These calculated values have been blurred a little, so none is exact.

For a system consisting of the Mg-Nb pair (MgTi–NbTi) in rutile TiO2 (P42/mnm) (remark: sensitive to the host's soft mode; the host may rearrange around Mg_Ti–Nb_Ti(+1)), the approximate hybrid DFT (HSE06) (+1/−1) thermodynamic transition level above the valence band edge is about 1.17 eV.
For the Si-Ti pair (SiGa–TiGa) in beta-Ga2O3 (C2/m), the approximate hybrid DFT (HSE06) (+2/+1) thermodynamic transition level above the valence band edge is 4.1 eV.
The approximate DFT (r2SCAN) data give the (0/−1) thermodynamic transition level above the valence band edge for the Al-Mg pair (AlSi–MgSi) in 4H-SiC as about 0.37 eV.
The value we adopt for the approximate DFT (r2SCAN) (+2/+1) thermodynamic transition level above the valence band edge of Mn on Ga's site next to Si on Ga's site in wurtzite GaN (P63mc) is about 0.17 eV.
In approximate hybrid DFT (HSE06), the (+4/+2) thermodynamic transition level above the valence band edge associated with the C-vacancy pair (CO–VO) in corundum (Al2O3) (remark: C_O–v_O(+4) may not be converged) is about 1.7 eV.
Next is the P-vacancy pair (PSi–VN) in β-Si3N4 (remark: P_Si–v_N can rearrange into a lower defect), where approximate DFT (r2SCAN) puts the (+2/0) thermodynamic transition level above the valence band edge at 1.04 eV.
Approximate PBE0 | the C-W pair (CO–WHf) in monoclinic HfO2 (P21/c) (remark: C_O–W_Hf can rearrange into a lower defect) | (0/−1) thermodynamic transition level above the valence band edge | about 3.9 eV
Property: (0/−3) thermodynamic transition level above the valence band edge; system: the C-F pair (CAl–FO) in α-Al2O3 (remark: C_Al–F_O(-3) has rearranged away from the named sites; C_Al–F_O can rearrange into a lower defect); approximate PBE0 value: 5.66 eV.
We report the approximate DFT (r2SCAN) (−1/−2) thermodynamic transition level above the valence band edge for the Ca-N pair (CaGa–NO) in β-Ga2O3 as 1.9 eV.
If approximate DFT (r2SCAN) is used for the P-Sc pair (PN–ScGa) in wurtzite GaN (P63mc) (remark: P_N–Sc_Ga(+6) can rearrange into a lower defect; P_N–Sc_Ga(+6) may not be converged), the resulting (+6/+1) thermodynamic transition level above the valence band edge is about -1.2 eV.
In approximate hybrid DFT (HSE06), the (0/−1) thermodynamic transition level above the valence band edge associated with the Hf-Mg pair (HfAl–MgAl) in corundum (Al2O3) is about 6.91 eV.
